ML-r²SCAN predicts that a titanium aluminum carbide 312 contact to gallium arsenide (001) has an interfacial energy σ of -0.79 J/m².
ML-r2SCAN+rVV10 with HSE06 band edges predicts that copper(I) bromide (110) on top of molybdenum diselenide (0001) has a valence band step from MoSe2 to CuBr of -0.31 eV.